Surrogate-model predictions

surrogate r2SCAN+rVV10 run on Cu(001) in contact with BaF₂(110) (remark: this method failed a lab check: a work of adhesion's change between two substrates) finished: work of separation = 0.44 J/m²
surrogate r2SCAN+rVV10 run on bcc Nb(110) on top of cubic ScPtSb(110) (remark: this method failed a lab check: work of separation) finished: work of separation = 3.4 J/m²
surrogate r2SCAN+rVV10 run on Fd-3m ScNi2(100) on P42/mnm ZnF2(100) (remark: this method failed a lab check: work of separation) finished: work of separation = 3.22 J/m²
surrogate r2SCAN+rVV10 run on trigonal Ag₂F(101̄0) on top of tetragonal Pb₂ZrTiO₆(110) [perovskite (100)] (remark: this method failed a lab check: work of separation) finished: work of separation = 1.47 J/m²
surrogate r2SCAN+rVV10 run on TaN(101̄0) (P6̄m2) on top of rhombohedral Bi₂Se₃(0001) (remark: this method failed a lab check: work of separation) finished: work of separation = 0.31 J/m²
surrogate r2SCAN+rVV10 run on RuAl(110) in contact with VN(001) (remark: this method has passed no lab check, and failed one on pairs that react) finished: work of separation = 2.52 J/m²
surrogate r2SCAN+rVV10 run on Heusler Co₂FeSi(110) on top of perovskite NdScO₃(100) (remark: this method failed a lab check: work of separation) finished: work of separation = 1.99 J/m²
surrogate r2SCAN+rVV10 run on cubic Mo₃Si(111) on top of β-W(100) finished: work of separation = 5.63 J/m²
surrogate r2SCAN+rVV10 run on tetragonal Hf₃Te₂(001) on top of hexagonal Ti₂AlC(0001) finished: work of separation = 2.26 J/m²
surrogate r2SCAN+rVV10 run on cubic ZrRu(110) on top of bcc Ta(110) finished: work of separation = 5.28 J/m²
surrogate r2SCAN+rVV10 run on monoclinic As₂Se₃(010) on top of cubic Li₂Se(110) finished: work of separation = 0.39 J/m²
surrogate r2SCAN+rVV10 run on cubic TmMg(100) on top of bcc Li(100) finished: work of separation = 1.46 J/m²
surrogate r2SCAN+rVV10 run on cubic InP(110) on top of spinel ZnRh₂O₄(110) finished: work of separation = 2.49 J/m²
surrogate r2SCAN+rVV10 run on cubic RuGe(100) on top of layered antiperovskite Na₄OI₂(001) finished: work of separation = 0.84 J/m²
surrogate r2SCAN+rVV10 run on R-3 ZnSnF6(01-12) on C2/c V2Se9(110) finished: work of separation = 0.23 J/m²
surrogate r2SCAN+rVV10 run on tetragonal Hf₃Si₂(100) on top of tetragonal ZrSiSe(001) finished: work of separation = 1.78 J/m²
surrogate r2SCAN+rVV10 run on Ir(111) in contact with β-silicon nitride-type Si₃N₄(101̄0) (remark: this method failed its lab check) finished: work of separation = 2.42 J/m²
surrogate r2SCAN+rVV10 run on rhombohedral GeTe(112̄0) on top of tetragonal AgAlS₂(101) finished: work of separation = 0.67 J/m²
surrogate r2SCAN+rVV10 run on I-42d CuInTe2(110) on F-43m SiC(110) finished: work of separation = 1.44 J/m²
surrogate r2SCAN+rVV10 run on vacancy-ordered double perovskite Cs₂ZrCl₆(110) on top of tetragonal Ag₄SiO₄(111) finished: work of separation = 0.39 J/m²
surrogate r2SCAN+rVV10 run on tetragonal TaP(001) on top of C15 LuIr₂(100) finished: work of separation = 4.6 J/m²
surrogate r2SCAN+rVV10 run on hexagonal LaZn₅(101̄0) on top of hexagonal GaN(101̄0) (remark: this method failed a lab check: work of separation) finished: work of separation = 2.57 J/m²
surrogate r2SCAN+rVV10 run on cubic La(100) on top of Pu2C3-type Y₂C₃(100) finished: work of separation = 2.29 J/m²
surrogate r2SCAN+rVV10 run on tetragonal Ti₂N(111) on top of cubic Co₂MnGa(111) finished: work of separation = 4.44 J/m²
surrogate r2SCAN+rVV10 run on hexagonal ZrNi₃(0001) on top of trigonal MgBe₂N₂(0001) (remark: this method failed a lab check: work of separation) finished: work of separation = 1.47 J/m²
surrogate r2SCAN+rVV10 run on rhombohedral KNdS₂(101̄4) on top of tetragonal AlInP₂(100) [zincblende (110)] finished: work of separation = 0.64 J/m²
surrogate r2SCAN+rVV10 run on C2/c CaAl4O7(100) on Pm-3m SrMnO3(111) finished: work of separation = 1.86 J/m²
surrogate r2SCAN+rVV10 run on R-3m Bi(01-15) on P42/mnm RuO2(101) finished: work of separation = 0.89 J/m²
surrogate r2SCAN+rVV10 run on cubic RuAl(110) on top of orthorhombic Cr₃C₂(100) finished: work of separation = 4.59 J/m²
surrogate r2SCAN+rVV10 run on kagome CoSn(101̄0) on top of monoclinic Pd₇Se₂(001) finished: work of separation = 3.06 J/m²
surrogate r2SCAN+rVV10 run on monoclinic PbTi₃O₇(100) on top of cubic BaF₂(111) finished: work of separation = 0.54 J/m²
surrogate r2SCAN+rVV10 run on α-Li₃N(101̄0) on top of orthorhombic CsPbBr₃(010) finished: work of separation = 0.91 J/m²